Machine-learning estimates, not calculations

| Compound | Theory | Remark | Work of separation [J/m²] |
|---|---|---|---|
| I-42m V3S(100) on F-43m GaN(100) | ML-estimated r2SCAN+rVV10 | this method failed a lab check: work of separation | 4.7 |
| TiW(100) (Fd-3m) [bcc (100)] on top of TaN(10-10) (P-6m2) | ML-estimated r2SCAN+rVV10 | - | 3.6 |